Estimates from a network trained on simulations for known or invented materials:

ML-r²SCAN run on tantalum vanadium oxide Ta2V3O12 (Pbcn) finished: predicted band gap = 0.00 eV
ML-r²SCAN+rVV10 run on amorphous S-Se-Ba-Ag (30 at.% Se, 17 at.% Ba and 9 at.% Ag, balance S) (remark: a learned potential made the glass) finished: density = 4.37 g/cm³